These calculated values have been blurred a little, so none is exact

Compound	Space group	Case	Method	Remark	Result
diamond cubic Si	Fd-3m	P_Si-P_Si pair	approximate HSE06	-	binding energy (Fermi level at mid-gap) -0.68 eV
α-Al2O3	-	F_O-Ge_Al complex	approximate HSE06	some electrons of F_O–Ge_Al(-3) may be the host's own	complex binding energy for total charge -3 1.74 eV
wurtzite GaN	P63mc	B atom occupying a Ga site paired with a F interstitial	approximate HSE06	B_Ga–F_i(+1) can rearrange into a lower defect; B_Ga–F_i can rearrange into a lower defect; the host may rearrange around B_Ga–F_i(+1); F_i can rearrange into a lower defect	binding energy of the +1 complex 1.13 eV
3C-SiC	F-43m	nearest-neighbour configuration of the B-on-C substitution and a single H interstitial	approximate HSE06	-	Fermi-level-dependent binding energy at mid-gap 1.68 eV